Surrogate-model predictions

Calculations on the complex formed by a Cu interstitial and a vanadium interstitial in monoclinic HfO2 with ML-estimated hybrid DFT (HSE06) yield an E_bind for Cu_i (q = +1) + vanadium_i (q = +2) -> (Cu_i–vanadium_i) (q = +3) (positive if bound) of -0.08 eV.